ML estimates for real and hypothetical materials.

[ML-r²SCAN+rVV10] Rb₂InI₃ in Immm: effective mass of electrons = 0.51 m0
[ML-DFT (r2SCAN)] Ta₂Hg₆Mo₃Se₁₂O₅ in P3m1: effective mass of electrons = 0.51 m0
[ML-r²SCAN+rVV10] ScHg₂C₅N₉ in P2₁2₁2₁: effective mass of electrons = 1.38 m0
[ML-DFT (r2SCAN)] Pr₄CdCuBi₂O₁₃ in P-1: effective mass of electrons = 0.89 m0
[ML-DFT (r2SCAN)] Mn₉Fe₃Se₈S₄ in P-43m: effective mass of electrons = 3.0 m0
[ML-HSE06 + spin-orbit coupling] MgZnNiPtS₄ in C2: effective mass of electrons = 1.02 m0
[ML-DFT (r2SCAN)] Tl₂NaCuF₆ in Fm-3m: effective mass of electrons = 4.3 m0
[ML-r²SCAN+rVV10] C4H7NO6P2S2 in P-1: effective mass of electrons = 6.7 m0
[ML-r²SCAN+rVV10] potassium tetrasilicate in P-42₁m: effective mass of electrons = 0.53 m0
[ML-DFT (r2SCAN)] Sr₄PdSeO₉ in Cm: effective mass of electrons = 2.8 m0
[ML-DFT (r2SCAN)] Lu(SH3ON)2(HSO2)3 in C2: effective mass of electrons = 3.9 m0
[ML-DFT (r2SCAN)] Rb5TlF6 in C2/m: effective mass of electrons = 1.29 m0